Surrogate-model predictions

## SiC (P63mc), Bi_Si–V_Si complex, q = -1, 4H
ML-estimated HSE06 results
migration barrier: 4.61 eV

## ZnTe, Ge_int [+2], zinc-blende
estimated HSE06 results
migration barrier: 0.96 eV

## cuprite Cu2O, diffusing Pd interstitials in charge state +1
surrogate HSE06 results
kinetic barrier to long-range diffusion: 0.6 eV

## Si (Fd-3m), Sr migration by the interstitial mechanism, diamond-cubic, charge +2
estimated r2SCAN results
diffusion barrier: 1.66 eV

## HfO2 (Pca21), Co atom at an interstitial site in the +1 charge state, polar orthorhombic
estimated r2SCAN results
migration barrier: 2.19 eV

## orthorhombic YF3, Co(i) with charge +3
ML-r2SCAN results
migration energy: 2.04 eV

## θ-Al2O3, interstitially diffusing Mn with charge +1
ML-HSE06 results
migration barrier: 0.37 eV

## ZrO2 (P42/nmc), Mn migration by the interstitial mechanism, tetragonal, charge 0
ML-r2SCAN results
energy barrier for diffusion (excluding formation): 1.57 eV

## ZnO, Pd(i) in charge state +2, wurtzite
estimated r2SCAN results
energy barrier for diffusion (excluding formation): 0.91 eV